Li8TaSb7O24 in R3, W on Ta's site by ML-DD-RSH-CAM (remark: further charges may be stable) => (+/0) charge transition level above the VBM 4.50 eV
kesterite-type CZTS, Tb incorporated on the Zn sublattice by ML-r2SCAN with HSE06 band edges (remark: further charges may be stable; 4f levels left out) => (+/0) charge transition level above the VBM 1.27 eV
Zr7CN8 in P-1, O on N's site by ML-DD-RSH-CAM (remark: further charges may be stable) => (+/0) charge transition level above the VBM 1.41 eV
SiS$_4$ in P$\bar{4}$c2, No. 116, F incorporated on the S sublattice by ML-HSE06 (remark: further charges may be stable) => (+/0) charge transition level above the VBM 0.65 eV